Predictions of a model fitted to DFT (not first-principles results).

B1 Ga1 O4 Sn1 [Pnma] / ML-r2SCAN meta-GGA / predicted energy gap 3.1 eV
crystalline MgHf/amorphous hafnium oxide interface / ML-r2SCAN meta-GGA (remark: a learned potential made the glass; this method failed a lab check) / effective work function (EWF) 3.5 eV
Ge45Sb16Se27Te12 glass / ML-r2SCAN+rVV10 (remark: a learned potential made the glass) / per-atom formation energy 0.0 eV atom⁻¹
B1 K1 O4 Ti1 [I-4] / ML-HSE06 hybrid DFT / predicted energy gap 5.8 eV
LaMg2Sn2 [I4/mmm], (110) surface / ML-RPBE / adsorption energy of COOH calculated with the RPBE functional -1.1 eV
N4 Si1 Sn1 Zn2 [Pc] / ML-r2SCAN+rVV10 (remark: without LO-TO splitting) / highest-frequency Γ mode without LO–TO splitting 838 cm⁻¹
Ba3CaH7 [Cmcm] / ML-r2SCAN, from the Fermi surface / mean plasma energy ħω_p 1.6 eV
Ca2TiSe4 [Pnma], Co on Ti's site, in the growth that favours it most / ML-r2SCAN with HSE06 band edges (remark: further charges may be stable) / midgap formation energy 1.2 eV
As1 In2 Sb1(1 1 0) slab [P-4m2] / ML-r2SCAN meta-GGA / surface energy per unit area 0.5 J m-2
Li1 Lu1 S2 [R-3m] / ML-DD-r2SCANH with spin-orbit coupling / predicted energy gap 3.5 eV
tetragonal tin dioxide (101)/tetragonal copper indium sulfide (110) heterointerface / ML-r2SCAN+rVV10 with HSE06 band edges / Ev(film) - Ev(substrate) -2.2 eV
Gd3 O24 Sc13 [C2], T = 300 K / ML-r2SCAN meta-GGA / κL (isotopically pure) 8 W m⁻¹ K⁻¹
CaScCu2 [P4/mmm], neutral Ca vacancy, Ca-rich / ML-r2SCAN meta-GGA / formation energy 1.6 eV
Mg2Er contact to aluminum nitride (0001) / ML-r2SCAN meta-GGA / interfacial energy 1.1 J m-2
zirconium ditelluride–monolayer hafnium disulfide interface / ML-r2SCAN+rVV10 / unrelaxed interfacial cleavage energy 0.2 J m-2
Ir2Si contact to O-terminated diamond(111) / ML-r2SCAN meta-GGA / interfacial energy -3.1 J m-2